Estimates, from a fitted model

# ML-estimated elastic constant C12 [gigapascals]; ML-estimated average volume per atom [Å³]; ML-estimated Debye temperature θ_D [kelvin]; ML-estimated thermal conductivity [W m⁻¹ K⁻¹]
Ge3 Sb1 | 37 23.4 250 13.9
Sb1 Sn3 | 42 28.0 177 24.4
C3 K6 Li3 N7 | 19 16.73 312 2.06
Cu1 Na2 Ni1 O8 P2 | 51 11.71 445 2.93
KLi3C2SeO8 | 24 12.21 372 1.43
Hf2 Sr3 | 17 38.2 151 3.56
Ga1 Na1 Se2 | 27 24.2 207 1.62
Ag1 Mn1 | 67 16.58 266 46.7
Pb(CO3)2 | 34 12.62 275 3.86
Fe0.94Co1.06 | 150 11.63 482 154
Pd0.4Ir0.6 | 210 14.27 376 110
cerium monocarbide | 51 18.91 286 10.6
V0.97Cu0.03O1.01 [Fm-3m] | 100 9.47 588 9.8
Cd2Bi | 39 27.5 114 14.2
Mo0.48V0.52 [Im-3m] | 150 14.55 401 96
ZrC0.9118Ru0.0282 | 100 13.29 675 28.1
F2 | 3.6 15.15 157 2.33
Al0.8Co6.32As0.704P0.176 [Pm-3m] | 140 11.64 399 16.3
B2 Be8 Co9 Si3 | 120 9.16 679 26.6
RbHo2IBr6 | 9 36.2 121 0.52
Ga1 Na1 S2 | 30 22.3 265 3.50
Sr0.9Ba0.1ClF | 29 20.3 301 1.63
HoIrAl5 | 53 17.76 429 36.7
Yb0.6Sc1.4Pt2O7 | 150 11.20 409 6.4